Neural-network predictions for possibly hypothetical materials

InTiAsO6 [P-31c] by ML-r2SCAN shifted to the HSE06 gap => energy at which direct absorption first reaches 1 per micrometre 4.34 eV